Estimates, from a fitted model

ML-estimated band gap [eV]
Gd4GaBiS9: 2.14
Zn1.8Cd1.2P2 (P42/nmc): 1.03
Al0.79Mn0.21N: 3.39
Eu1 Gd1 O8 Sb2: 3.47
N1 S2 Se1 Tb3: 2.16
Y0.2Sc0.8ZnAsO: 1.45
Cd1 Ge1 Li2 Se4 (#33): 2.31
Sn₂.₈₈Sr₀.₁₂PO₅F (#14): 3.61
CdBiBr₀.₉Cl₀.₁O₂: 2.84
Y2Al3In3Sb2P6: 1.10
RbLa2CuS4: 2.16
Fe0.17ZrSe1.8S0.2 (P-3m1): 0.41
HNbSiO5: 4.20
Bi₀.₉Y₀.₁CoO₃: 1.61
Na3GeTe3: 1.90
Ca1 Ga2 Te4: 1.01
In1 O7 Sm3: 4.12
Y2SiZrO7: 5.68
Cu1 Er1 Mn1 S3: 2.17
Ca2AlNO5: 3.67
Na1 S10 Sb1 Ta2: 1.78
K2 Re2 S5: 1.35
Ag1 P1 Se6 Zn3: 2.05
Cu₆PS₄.₉₆N₀.₀₄Cl: 2.21
Au1 Cl5 Te8: 1.08
Cl4 Sn1: 4.64
In₀.₉₈Ga₀.₀₂As₀.₅₆N₀.₄₄: 0.40
Zn₀.₉Fe₀.₁O: 3.26
Ba₀.₅₈Mn₀.₄₂Se: 2.18
Sn₀.₈₈Mn₀.₁₂O₂ (#136): 3.39
Ni0.01Sn0.96Mo0.024W0.006O2: 3.80
AgB₀.₁Rh₀.₉S₂: 1.04